These calculated values have been blurred a little, so none is exact

La on Al's site next to Zr on Al's site in alpha-Al2O3 [R-3c] was studied in approximate hybrid DFT (HSE06), where its (+2/+1) CTL below the CBM equals 7.19 eV.

Within approximate hybrid DFT (HSE06), P on Si's site next to Ti on Hf's site in HfSiO4 [I41/amd] (remark: P_Si–Ti_Hf(-5) may not be converged) is found to have a (−3/−5) CTL above the VBM of 6.98 eV.

The sulfur-carbon pair (SO–CO) in baddeleyite-type hafnium dioxide was studied in approximate hybrid DFT (HSE06) (remark: a level of C_O–S_O may be missing), where its pairing energy (E_F at the CBM, positive means attraction) equals -0.1 eV.

Mg on Al's site next to a vacancy of La in rhombohedral LaAlO3 [R-3c] was studied in approximate hybrid DFT (HSE06), where its pairing energy (Mg_Al^{-1} + V_La^{-3} ⇌ (Mg_Al-V_La)^{-4}, positive means attraction) equals -0.29 eV.

Within approximate hybrid DFT (HSE06), Be on C's site next to interstitial C in C [Fd-3m] (remark: Be_C–C_i(0) has rearranged away from the named sites) is found to have a pairing energy (Be_C^{-1} + C_i^{+1} ⇌ (Be_C-C_i)^{0}, positive means attraction) of 5.99 eV.

The vacancy-nitrogen pair (VGa–NP) in zincblende gallium(III) phosphide was studied in approximate hybrid DFT (HSE06) (remark: N_P–v_Ga can rearrange into a lower defect), where its acceptor ionization energy (0/−1) equals -0.33 eV.

Within approximate hybrid DFT (HSE06), Be on B's site next to Mg on B's site in BN [F-43m] is found to have a pairing energy (neutral defects, positive means attraction) of 0.83 eV.

Within approximate hybrid DFT (HSE06), the hydrogen-hydrogen pair (H_i–H_i) in wurtzite aluminium nitride [P63mc] is found to have a pairing energy (H_i^{-1} + H_i^{-1} ⇌ (H_i-H_i)^{-2}, positive means attraction) of -0.64 eV.

The fluorine-niobium pair (F_i–Nb_Zr) in baddeleyite (zirconium oxide) was studied in approximate hybrid DFT (HSE06) (remark: Nb_Zr–F_i(+2) can rearrange into a lower defect; Nb_Zr–F_i(+2) is lower with its parts further apart; Nb_Zr–F_i can rearrange into a lower defect; the host may rearrange around Nb_Zr–F_i(+2)), where its (+2/+1) CTL above the VBM equals 0.37 eV.

The manganese-germanium pair (MnGa–GeGa) in wurtzite gallium(III) nitride was studied in approximate hybrid DFT (HSE06), where its pairing energy (Ge_Ga^{+1} + Mn_Ga^{-1} ⇌ (Ge_Ga-Mn_Ga)^{0}, positive means attraction) equals 0.99 eV.

S on C's site next to interstitial F in 4H-SiC [P63mc] was studied in approximate hybrid DFT (HSE06), where its pairing energy (S_C^{+2} + F_i^{-1} ⇌ (S_C-F_i)^{+1}, positive means attraction) equals 0.58 eV.

The nickel-boron pair (Ni_i–B_Si) in diamond cubic elemental silicon [Fd-3m] was studied in approximate hybrid DFT (HSE06), where its pairing energy (B_Si^{-1} + Ni_i^{0} ⇌ (B_Si-Ni_i)^{-1}, positive means attraction) equals 0.24 eV.